Neural-network predictions:

Calculations on the (110) intermetallic LaZn3 surface (space group Pm-3m) with ML-r²SCAN yield a work function φ of 3.4 eV.
With ML-r²SCAN, we obtain for the (01-12) surface of ScZr2P3 (space group P-3m1) a work function φ of 3.7 eV.
With ML-r2SCAN+rVV10, we obtain for the (110) Ba8Ir7Li8Mg8Sn surface (space group F-43m) a work function φ of 2.6 eV.
With ML-r²SCAN, we obtain for the (001) intermetallic Y2NiAg surface (space group P4/mmm) a work function φ of 3.9 eV.
With ML-LDA, we obtain for the (20-1) facet of Fe3IrP8 (iron iridium phosphide) (space group P2/m) a work function φ of 5.3 eV.
Calculations on the (211) facet of Ti4Co2Ge3 (titanium cobalt germanide) (space group Amm2) with ML-r²SCAN yield a work function φ of 4.2 eV.
With ML-r²SCAN, we obtain for the (110) facet of HfPd5Te2 (hafnium palladium telluride) (space group I4/mmm) a work function φ of 4.6 eV.
Calculations on the (210) intermetallic Dy2Au2Sn surface (space group P4_2/mnm) with ML-r²SCAN yield a work function φ of 3.7 eV.
With ML-r²SCAN, we obtain for the (101) intermetallic Ca11Cu10 surface (space group I4/mmm) a work function φ of 2.7 eV.
Calculations on the (011) surface of HfCo2Si2 (space group Pbcm) with ML-r²SCAN yield a work function φ of 4.4 eV.
Calculations on the (130) facet of Ga3Mn4Si4 (gallium manganese silicide) (space group Immm) with ML-r²SCAN yield a work function φ of 4.4 eV.
With ML-r²SCAN, we obtain for the (112) surface of Fe2Co4GaAs (space group P4/mmm) a work function φ of 4.7 eV.
With ML-r²SCAN, we obtain for the (100) GeLa2Te surface (space group I4_1/amd) a work function φ of 3.5 eV.
With ML-r²SCAN, we obtain for the (212) intermetallic Ho2RuIr surface (space group P4/mmm) a work function φ of 3.3 eV.
With ML-r²SCAN, we obtain for the (011) surface of Ac3AgO (space group Pnma) a work function φ of 2.7 eV.
With ML-r²SCAN, we obtain for the (0001) surface of Ca2AgSi (space group R3m) a work function φ of 2.9 eV.